Machine-learning estimates, not calculations

formula & method & remark & work of separation [J m⁻²] \\
\hline
Ta-terminated Ta$_2$N (10$\bar{1}$1) covered by Ir (111) & estimated r²SCAN+rVV10 & this method has passed no lab check, and failed one on pairs that react & 5.74 \\
SiC (110) [F$\bar{4}$3m] deposited on wolframite-type InNbO$_4$ (110) & estimated r²SCAN+rVV10 & - & 2.27 \\
cubic Nb$_3$Sn (100) deposited on orthorhombic Gd$_3$NbO$_7$ (010) & estimated r²SCAN+rVV10 & this method failed a lab check: work of separation & 1.58 \\
P63/mmc V2AlC(0001) on P63/mmc Mo2GaC(0001) & estimated r²SCAN+rVV10 & - & 5.86 \\
cubic BaMoO$_3$ (100) deposited on hexagonal MnAs (10$\bar{1}$0) & estimated r²SCAN+rVV10 & - & 1.09 \\
tetragonal Sn (100) deposited on oP$_{10}$-CrB$_4$ (100) & estimated r²SCAN+rVV10 & - & 3.05 \\
cubic TaN (100) deposited on hexagonal Nd (0001) & estimated r²SCAN+rVV10 & - & 2.31 \\
CrSi2-type NbGe$_2$ (10$\bar{1}$0) deposited on delafossite PtCoO$_2$ (01$\bar{1}$2) & estimated r²SCAN+rVV10 & - & 2.53 \\
body-centered cubic K (110) deposited on tetragonal Sn (101) & estimated r²SCAN+rVV10 & - & 0.92 \\
PbWO$_4$ (001) covered by W (110) & estimated r²SCAN+rVV10 & this method failed a lab check: a work of adhesion's change between two substrates & 1.4 \\
cubic Cu$_3$Au (111) deposited on monoclinic HfS$_3$ (001) & estimated r²SCAN+rVV10 & this method failed a lab check: work of separation & 0.7 \\
monoclinic Ta$_2$Te$_3$ (20$\bar{1}$) deposited on hexagonal AuSn (10$\bar{1}$1) & estimated r²SCAN+rVV10 & - & 0.65 \\
Mn5Si3-type Ti$_5$Si$_3$ (10$\bar{1}$0) deposited on NaCl-type HgPo (110) & estimated r²SCAN+rVV10 & - & 2.52 \\
P4/nmm HfSiS(001) on Cmmm Ta5B6(010) & estimated r²SCAN+rVV10 & - & 1.26 \\
hexagonal V$_2$AlC (0001) deposited on tetragonal K$_2$HgO$_2$ (001) & estimated r²SCAN+rVV10 & this method failed a lab check: work of separation & 0.67 \\
NaCl-type HgPo (100) deposited on L12 ScRh$_3$ (100) & estimated r²SCAN+rVV10 & - & 2.81 \\